Estimated by a model fitted to DFT

crystal; system; theory; remark; 0/-1 level relative to the VBM [eV]
monoclinic HfO2; nearest-neighbor pair of rhenium on the hafnium site and a barium atom occupying a hafnium site; ML-estimated HSE06; shallow levels aren't counted; 3.07